Estimates from a network trained on simulations (not calculations):

AgPa3O2N4 (0 1 0) (space group Pmn21) / ML-r²SCAN+rVV10 / valence band maximum below the vacuum level 4.92 eV
BiNbSe4 (0 1 0) (space group Pbcn) / ML-r2SCAN meta-GGA / valence band maximum below the vacuum level 5.53 eV
MgAl3GeN5 (space group P21), (111) surface / ML-r2SCAN meta-GGA / valence band maximum below the vacuum level 5.27 eV
CsSbBi (0 1 0) (space group C2221) / ML-r2SCAN meta-GGA / valence band maximum below the vacuum level 2.88 eV
HfCr2O8 (space group P213), (100) surface / ML-r2SCAN meta-GGA / valence band maximum below the vacuum level 8.59 eV
Ca3C3Se (20-21) (space group P-6m2) / ML-r2SCAN meta-GGA / valence band maximum below the vacuum level 3.24 eV
YSc5N6 (0 0 1) (space group C2/m) / ML-r²SCAN+rVV10 / valence band maximum below the vacuum level 3.39 eV
CdIn4As4Se (11-20) (space group R3m) / ML-r²SCAN+rVV10 / valence band maximum below the vacuum level 5.23 eV